Within ML-r²SCAN, cubic Ca₇GeH₂ in Fm3̄m is found to have a room-temperature resistivity of 44 micro-ohm cm.